Estimates for ideal, clean interfaces

estimated r2SCAN+rVV10 run on hexagonal La10Si8O3 (10-10)/monoclinic MoO2 (100) finished: interface separation energy = 1.91 J m⁻²
estimated r2SCAN+rVV10 run on delafossite PtCoO2 (11-20)/hexagonal Nb3Se4 (11-20) finished: interface separation energy = 1.26 J m⁻²
estimated r2SCAN+rVV10 run on hexagonal YCu5 (0001)/rhombohedral ZnTiO3 (0001) (remark: this method failed a lab check: work of separation) finished: interface separation energy = 2.46 J m⁻²
estimated r2SCAN+rVV10 run on face-centered cubic Pt (111)/cubic HfW2 (100) finished: interface separation energy = 6.4 J m⁻²
estimated r2SCAN+rVV10 run on Ti (0001)/fluorite-type CoSi2 (111) interface (remark: this method has passed no lab check, and failed one on pairs that react) finished: work of interfacial separation per unit area = 4.59 J m⁻²
estimated r2SCAN+rVV10 run on Sc (0001)/trigonal boria-type B2O3 (01−11) interface (remark: this method failed a lab check: a work of adhesion's change between two substrates) finished: work of interfacial separation per unit area = 1.37 J m⁻²
estimated r2SCAN+rVV10 run on R-3m Bi(0001) on Pnnm FeAs2(010) (remark: this method failed a lab check: work of separation) finished: interface separation energy = 0.48 J m⁻²
estimated r2SCAN+rVV10 run on hexagonal YSi2 (10-10)/tetragonal GeO2 (100) (remark: this method failed a lab check: work of separation) finished: interface separation energy = 1.98 J m⁻²